Estimated by a model fitted to DFT

Within surrogate r2SCAN+rVV10, face-centered cubic Pt(100) on an orthorhombic TaVO$_{5}$(100) substrate (remark: this method failed a lab check: work of separation) is found to have a separation work of 0.6 J/m^2.
the interface between Re(0001) and BaO-terminated cubic perovskite-type BaZrO$_{3}$(001) was studied in surrogate r2SCAN+rVV10 (remark: this method failed a lab check: a work of adhesion's change between two substrates), where its ideal work of separation (W$_{sep}$) equals 0.8 J/m^2.